Estimated by a model fitted to DFT

Within estimated r2SCAN+rVV10, magnesium scandium sulfide (110) with a LaZn(110) overlayer (remark: this method failed a lab check: work of separation) is found to have an interface separation energy of 1.4 J/m2. Within estimated r2SCAN+rVV10, Pnnm PtGe2(010) on Pnma SnS(100) (remark: this method failed a lab check: work of separation) is found to have an interface separation energy of 0.6 J/m2.